ML-r2SCAN+rVV10 predicts that amorphous Zr57Sb43 (remark: a learned potential made the glass) has a formation energy of -0.58 eV/atom.

ML-r²SCAN gives cubic Fe2TiGe (No. 225) a static dielectric constant of 53.1.

ML-r²SCAN gives hexagonal Ga5Nb2 (11-22) (No. 191) a work function of 4.31 eV.

ML-r²SCAN predicts that orthorhombic AsMn2O4 (No. 74) has a formation energy of -1.69 eV per atom.

ML-r²SCAN gives tetragonal Re5NiB (104) (No. 123) a work function of 5.05 eV.

ML-r2SCAN+rVV10 gives a stack of two RbNbCl6 monolayers (remark: this method failed a lab check) a work of separation of 0.227 J/m².

ML-r2SCAN+rVV10 predicts that orthorhombic Cu3CdSbS5 (No. 62) has a formation energy of -0.35 eV per atom.

ML-r2SCAN+rVV10 predicts that Na(111)/BaSrTi2O6(110) [perovskite (100)] (remark: this method failed a lab check) has a work of separation of 1.43 J/m².